# Properties predicted by machine learning for materials that may not exist

Formula; Theory; Remark; E_form [eV/atom]
glassy AlSiSbTe (atomic ratio Al:Si:Sb:Te = 14:6:13:67); ML-r2SCAN+rVV10; a learned potential made the glass; -0.1